Surrogate-model predictions

At the surrogate r2SCAN+rVV10 level, the La (001)/RuSi (110) (caesium chloride type) interface (remark: this method has passed no lab check, and failed one on pairs that react) shows a work of separation of 2.5 J/m2.
According to surrogate r2SCAN+rVV10, a film of cubic Co2MnGa (110) on bcc W (111) has a work of separation of 4.9 J/m2.
According to surrogate r2SCAN+rVV10, P4/mmm TiAl(101) on Pm-3m LaSn3(100) has a work of separation of 2.3 J/m2.
At the surrogate r2SCAN+rVV10 level, a film of rhombohedral Ti2O3 (0001) on hexagonal BN (0001) (remark: this method failed a lab check: work of separation) shows a work of separation of 0.5 J/m2.
According to surrogate r2SCAN+rVV10, a film of cubic LiZn (110) on cubic SrMg (100) has a work of separation of 1.5 J/m2.
According to surrogate r2SCAN+rVV10, a film of half-Heusler YNiSb (100) on orthorhombic KO (110) has a work of separation of 0.9 J/m2.
According to surrogate r2SCAN+rVV10, a film of β′-TaRu (101) on rhombohedral SnSb2Te4 (0001) (remark: this method failed a lab check: work of separation) has a work of separation of 1.5 J/m2.
At the surrogate r2SCAN+rVV10 level, a film of orthorhombic HfSi2 (010) on hexagonal AlN (11-20) (remark: this method failed a lab check: work of separation) shows a work of separation of 3.5 J/m2.
According to surrogate r2SCAN+rVV10, a film of cubic LaCd (100) on hexagonal Pt2Ge (10-10) has a work of separation of 3.9 J/m2.
According to surrogate r2SCAN+rVV10, P63/mmc Cd(10-11) on Ima2 Ba2In2O5(100) (remark: this method failed a lab check: work of separation) has a work of separation of 2.1 J/m2.
At the surrogate r2SCAN+rVV10 level, the Sb (0001)/TiO2-terminated SrTiO3 (001) (cubic perovskite type) interface (remark: this method failed a lab check: a work of adhesion's change between two substrates) shows a work of separation of 0.4 J/m2.
At the surrogate r2SCAN+rVV10 level, Li(110) on B-ended MgB2(10−14) (aluminium diboride structure) (remark: this method has passed no lab check, and failed one on pairs that react) shows a work of separation of 2 J/m2.
According to surrogate r2SCAN+rVV10, a film of orthorhombic PbBi2S4 (001) on cubic K2SiF6 (110) has a work of separation of 0.2 J/m2.
At the surrogate r2SCAN+rVV10 level, Tl(0001) on SiO2(111) (α-cristobalite structure) (remark: this method failed a lab check: a work of adhesion's change between two substrates) shows a work of separation of 0.4 J/m2.
According to surrogate r2SCAN+rVV10, a film of hexagonal Pr (0001) on hexagonal GaS (0001) (remark: this method failed a lab check: work of separation) has a work of separation of 1.5 J/m2.
According to surrogate r2SCAN+rVV10, Fd-3m YIr2(111) on P4/mmm CoPt(101) has a work of separation of 3.7 J/m2.
According to surrogate r2SCAN+rVV10, a film of bcc Mo (110) on tetragonal MoSi2 (001) has a work of separation of 4.6 J/m2.
According to surrogate r2SCAN+rVV10, Fm-3m Th(100) on Pbca HfO2(010) (remark: this method failed a lab check: work of separation) has a work of separation of 2.6 J/m2.
According to surrogate r2SCAN+rVV10, I4/m Nb21S8(100) on P63/mmc WSe2(0001) (remark: this method failed a lab check: work of separation) has a work of separation of 0.9 J/m2.
At the surrogate r2SCAN+rVV10 level, a film of orthorhombic Zr3AlN (021) on orthorhombic CaAg (010) shows a work of separation of 1.8 J/m2.
At the surrogate r2SCAN+rVV10 level, a film of hexagonal Co (10-10) on hexagonal WC (11-20) shows a work of separation of 4.5 J/m2.
At the surrogate r2SCAN+rVV10 level, a film of orthorhombic ScGe (111) on rock-salt NiO (100) (remark: this method failed a lab check: work of separation) shows a work of separation of 1.1 J/m2.
At the surrogate r2SCAN+rVV10 level, a film of orthorhombic CuSbS2 (001) on cubic LaN (100) shows a work of separation of 1.1 J/m2.
At the surrogate r2SCAN+rVV10 level, a film of rhombohedral CdCN2 (01-12) on tetragonal BiOBr (001) shows a work of separation of 0.3 J/m2.